Surrogate-model predictions

## 4H-SiC, nearest-neighbour configuration of Cl at a site normally held by Si and Sc at a site normally held by Si
ML-estimated HSE06 results
binding energy of the neutral pair: 2.63 eV

## monoclinic HfO2 [P21/c], P on Hf's site next to a vacancy of Hf
surrogate HSE06 results
energy lowering upon pairing, P_Hf(+1) + v_Hf(0) → P_Hf–v_Hf(+1): 0.8 eV

## silicon, nearest-neighbour pair of the Pt-on-Si substitution and the N interstitial
ML-estimated HSE06 results
binding energy for all-neutral constituents: 1.47 eV